{"formula": "RuAl(110)/BaF2(111)", "xc": "ML-r2SCAN+rVV10 with HSE06 band edges", "n-type Schottky barrier [eV]": 3.13}
{"formula": "Bi(0001) on Zr-ended SrZrO3(101) (orthorhombic perovskite structure)", "xc": "ML-r2SCAN+rVV10 with HSE06 band edges", "n-type Schottky barrier [eV]": 2.61}
{"formula": "Pt(001) on YF3(001) (β-YF3 structure)", "xc": "ML-r2SCAN+rVV10 with HSE06 band edges", "n-type Schottky barrier [eV]": 5.38}
{"formula": "Cu3Au(111)/Nb2O5(111)", "xc": "ML-r2SCAN+rVV10 with HSE06 band edges", "n-type Schottky barrier [eV]": 0.56}
{"formula": "V(110) on Li2O(111) (antifluorite structure)", "xc": "ML-r2SCAN+rVV10 with HSE06 band edges", "n-type Schottky barrier [eV]": 3.84}
{"formula": "Bi(0001) on LaOCl(001) (matlockite structure)", "xc": "ML-r2SCAN+rVV10 with HSE06 band edges", "n-type Schottky barrier [eV]": 1.81}
{"formula": "Ga(010)/YOF(0001)", "xc": "ML-r2SCAN+rVV10 with HSE06 band edges", "n-type Schottky barrier [eV]": 3.15}
{"formula": "NiAl(110) on Ta3N5(110) (pseudobrookite structure)", "xc": "ML-r2SCAN+rVV10 with HSE06 band edges", "n-type Schottky barrier [eV]": 0.38}